Neither calculated nor measured, every value below is a machine-learned model's estimate of what the named method would find. Some random noise has been added.

Note on a vacancy of Cu next to interstitial Ru in Cu2O (Pn-3m): binding energy (positive if they attract) (between neutral defects) with surrogate HSE06 is 3.3 eV.
For reference, the surrogate HSE06 binding energy for the Br-on-S substitution and a single Li adatom in adjacent positions in the 1L-WS2 lattice (remark: all defects neutral) is about 1.0 eV.
The predicted dopant segregation energy (positive if the dopant prefers the semiconductor interior to every interface site) for a substitutional N atom at the buried interface of Ti2N (relaxed from COD 1100031)-covered Si (001) (remark: an idealized interface), using surrogate r2SCAN, is -3.3 eV.
Within the surrogate r2SCAN approximation, the bulk-to-interface segregation energy for the Ga_Si substitutional defect at the interface that Si (110) forms with NbPt2 (remark: an idealized interface) takes the value -0.86 eV.
